Machine-learning estimates, not calculations

We ran surrogate r2SCAN+rVV10 on tin monoxide (001)/Sr$_{3}$Ti$_{2}$O$_{7}$(001) and found that its work of separation is 0.4 J/m2.

When barium sulfide (100)/LuNiSb(110) is calculated with surrogate r2SCAN+rVV10, the work of separation is 0.8 J/m2.

When tantalum phosphide (103)/titanium monoxide (001) is calculated with surrogate r2SCAN+rVV10, the work of separation is 2.4 J/m2.

When vanadium aluminum carbide (0001)/Ag$_{3}$Sn(001) is calculated with surrogate r2SCAN+rVV10, the work of separation is 3.4 J/m2.

We ran surrogate r2SCAN+rVV10 on tantalum(111)/potassium zinc fluoride (100) (remark: this method failed a lab check: work of separation) and found that its work of separation is 2.5 J/m2.

When BaMg$_{2}$As$_{2}$(10-11)/lanthanum phosphide (100) is calculated with surrogate r2SCAN+rVV10, the work of separation is 1 J/m2.

When Fd-3m LiGa(100) on Fm-3m NaCl(100) is calculated with surrogate r2SCAN+rVV10 (remark: this method failed a lab check: work of separation), the work of separation is 0.3 J/m2.

When ThIr$_{5}$(0001)/hafnium digermanide (010) is calculated with surrogate r2SCAN+rVV10, the work of separation is 4.9 J/m2.

When Pnma TiSi(110) on P42/mnm FeF2(110) is calculated with surrogate r2SCAN+rVV10 (remark: this method failed a lab check: work of separation), the work of separation is 1.4 J/m2.

When P63/mmc Tb(10-11) on Fm-3m SrF2(111) is calculated with surrogate r2SCAN+rVV10 (remark: this method failed a lab check: work of separation), the work of separation is 0.6 J/m2.

We ran surrogate r2SCAN+rVV10 on P63mc Ru7B3(0001) on R-3m RbLaS2(0001) (remark: this method failed a lab check: work of separation) and found that its work of separation is 0.4 J/m2.

We ran surrogate r2SCAN+rVV10 on lanthanum vanadate (010)/cadmium germanium arsenide (110) and found that its work of separation is 0.7 J/m2.

When trichromium silicide (110)/manganese dioxide (110) is calculated with surrogate r2SCAN+rVV10 (remark: this method failed a lab check: work of separation), the work of separation is 3.8 J/m2.

We ran surrogate r2SCAN+rVV10 on scandium digermanide (010)/PrHg(111) and found that its work of separation is 2.3 J/m2.

When CuAu(001)/zinc tin phosphide (100) is calculated with surrogate r2SCAN+rVV10 (remark: this method failed a lab check: work of separation), the work of separation is 2.1 J/m2.

When Rb$_{2}$P$_{3}$(001)/calcium magnesium nitride (0001) is calculated with surrogate r2SCAN+rVV10, the work of separation is 0.2 J/m2.

When vanadium nitride (100)/platinum diselenide (0001) is calculated with surrogate r2SCAN+rVV10, the work of separation is 0.7 J/m2.

We ran surrogate r2SCAN+rVV10 on Fd-3m YRh2(111) on Pnnm PtGe2(101) and found that its work of separation is 3.3 J/m2.

When P2/c Lu2WO6(001) on Ia-3 In2O3(110) is calculated with surrogate r2SCAN+rVV10, the work of separation is 2.6 J/m2.

We ran surrogate r2SCAN+rVV10 on potassium peroxide (111)/aluminum fluoride (0001) and found that its work of separation is 0.5 J/m2.

When aluminum phosphide (100)/BST50(110) [perovskite (100)] is calculated with surrogate r2SCAN+rVV10, the work of separation is 1.8 J/m2.

We ran surrogate r2SCAN+rVV10 on P63/mmc Cd(0001) on P63/mmc Ti3Al(20-21) and found that its work of separation is 2.4 J/m2.

We ran surrogate r2SCAN+rVV10 on Fd-3m PrPt2(111) on Fm-3m Li2Te(111) (remark: this method failed a lab check: work of separation) and found that its work of separation is 1.1 J/m2.

When trichromium silicide (100)/copper(II) sulfide (0001) is calculated with surrogate r2SCAN+rVV10, the work of separation is 3.4 J/m2.